Formula, Functional, Interface energy per unit area [J/m^2]
AuCu3 on α-Ga2O3(0001), ML-r²SCAN, 1.53
ScNi/β-Ga₂O₃(2̄01) Schottky contact, ML-r²SCAN, -4.51
Sr/AlN(101̄0) Schottky contact, ML-r²SCAN, 1.43
Pt₂Si/ZnTe(001) Schottky contact, ML-r²SCAN, 1.00
Zr₆FeAl₂/α-Ga₂O₃(0001) Schottky contact, ML-r²SCAN, -4.32
NbTe₂/InAlP₂(001) Schottky contact, ML-r²SCAN, 0.71
TiRh₃/CdTe(110) Schottky contact, ML-r²SCAN, 0.85
Ni₂Ge/6H-SiC(0001) Schottky contact, ML-r²SCAN, 1.45
W₂B/Ge(100) Schottky contact, ML-r²SCAN, 1.97
Lu₃Si₅/InAlP₂(001) Schottky contact, ML-r²SCAN, -0.10
CuGa2 on diamond(001), ML-r²SCAN, 3.81
ScGa/InGaP₂(001) Schottky contact, ML-r²SCAN, -0.65